Task: estimate the ML-r2SCAN+rVV10 with HSE06 band edges result for cubic C (100) deposited on cubic CdTe (110).
Answer: valence band offset (C relative to CdTe) -0.27 eV

Q: What does ML-r2SCAN+rVV10 with HSE06 band edges give for trigonal SnS2 (0001) deposited on rhombohedral Sb2TeSe2 (0001)?
A: The valence band offset (SnS2 relative to Sb2TeSe2) is -1.95 eV.

Task: estimate the ML-r2SCAN+rVV10 with HSE06 band edges result for cubic PbSe (110) deposited on cubic Cu2O (110).
Answer: valence band offset (PbSe relative to Cu2O) 0.29 eV

Task: estimate the ML-r2SCAN+rVV10 with HSE06 band edges result for orthorhombic CaZrO3 (001) deposited on orthorhombic ScAlN2 (010) [wurtzite (10-10)], fit 2.
Answer: valence band offset (CaZrO3 relative to ScAlN2) -2.22 eV

Q: What does ML-r2SCAN+rVV10 with HSE06 band edges give for hexagonal InN (10-10) deposited on rhombohedral MgAl2Se4 (0001)?
A: The valence band offset (InN relative to MgAl2Se4) is 0.05 eV.

Task: estimate the ML-r2SCAN+rVV10 with HSE06 band edges result for I41/amd TaBO4(100) on Fm-3m CaSe(100).
Answer: valence band offset (TaBO4 relative to CaSe) -3.35 eV

Q: What does ML-r2SCAN+rVV10 with HSE06 band edges give for orthorhombic Ca2SnO4 (101) deposited on orthorhombic PbZrO3 (100)?
A: The valence band offset (Ca2SnO4 relative to PbZrO3) is -1.48 eV.

Task: estimate the ML-r2SCAN+rVV10 with HSE06 band edges result for Pnma CaZrO3(100) on F-43m AlP(100).
Answer: valence band offset (CaZrO3 relative to AlP) -2.82 eV

Task: estimate the ML-r2SCAN+rVV10 with HSE06 band edges result for rhombohedral Ba3P2O8 (0001) deposited on tetragonal Sm2O2Te (102), fit 2 (remark: 4f levels left out).
Answer: valence band offset (Ba3P2O8 relative to Sm2O2Te) -3.51 eV

Task: estimate the ML-r2SCAN+rVV10 with HSE06 band edges result for orthorhombic KAs (001) deposited on cubic LiI (110).
Answer: valence band offset (KAs relative to LiI) 3.52 eV

Q: What does ML-r2SCAN+rVV10 with HSE06 band edges give for cubic GeTe (100) deposited on rhombohedral B (10-11)?
A: The valence band offset (GeTe relative to B) is 0.29 eV.

Q: What does ML-r2SCAN+rVV10 with HSE06 band edges give for Fd-3m Gd2Ti2O7(110) on F-43m SiGe(110) (remark: 4f levels left out)?
A: The valence band offset (Gd2Ti2O7 relative to SiGe) is -3.73 eV.

Q: What does ML-r2SCAN+rVV10 with HSE06 band edges give for orthorhombic Ca2Si (100) deposited on cubic Lu2O3 (110)?
A: The valence band offset (Ca2Si relative to Lu2O3) is 4.26 eV.

Task: estimate the ML-r2SCAN+rVV10 with HSE06 band edges result for orthorhombic Sc2Te3 (001) deposited on cubic La2Zr2O7 (110).
Answer: valence band offset (Sc2Te3 relative to La2Zr2O7) 3.30 eV

Task: estimate the ML-r2SCAN+rVV10 with HSE06 band edges result for orthorhombic NaMgF3 (010) deposited on monoclinic SrNb2O6 (010), fit 2.
Answer: valence band offset (NaMgF3 relative to SrNb2O6) -2.22 eV

Q: What does ML-r2SCAN+rVV10 with HSE06 band edges give for cubic BeS (110) deposited on cubic IrP3 (110), fit 3?
A: The valence band offset (BeS relative to IrP3) is -2.71 eV.

Task: estimate the ML-r2SCAN+rVV10 with HSE06 band edges result for hexagonal GaS (0001) deposited on orthorhombic Ta3N5 (001).
Answer: valence band offset (GaS relative to Ta3N5) -1.23 eV

Task: estimate the ML-r2SCAN+rVV10 with HSE06 band edges result for cubic LiF (100) deposited on orthorhombic P (010).
Answer: valence band offset (LiF relative to P) -4.89 eV

Q: What does ML-r2SCAN+rVV10 with HSE06 band edges give for tetragonal BiOI (001) deposited on orthorhombic BaH2 (011)?
A: The valence band offset (BiOI relative to BaH2) is -1.53 eV.

Q: What does ML-r2SCAN+rVV10 with HSE06 band edges give for tetragonal Sr2TiO4 (001) deposited on cubic BAs (110)?
A: The valence band offset (Sr2TiO4 relative to BAs) is -0.35 eV.

Task: estimate the ML-r2SCAN+rVV10 with HSE06 band edges result for tetragonal MgF2 (101) deposited on rhombohedral TeO3 (10-11).
Answer: valence band offset (MgF2 relative to TeO3) -1.45 eV

Q: What does ML-r2SCAN+rVV10 with HSE06 band edges give for tetragonal AgLaOS (001) deposited on hexagonal BN (0001)?
A: The valence band offset (AgLaOS relative to BN) is 2.64 eV.

Task: estimate the ML-r2SCAN+rVV10 with HSE06 band edges result for cubic NaBr (110) deposited on orthorhombic MgB7 (011).
Answer: valence band offset (NaBr relative to MgB7) -2.57 eV

Q: What does ML-r2SCAN+rVV10 with HSE06 band edges give for orthorhombic SiSe2 (110) deposited on orthorhombic InGaN2 (100) [wurtzite (11-20)]?
A: The valence band offset (SiSe2 relative to InGaN2) is -1.20 eV.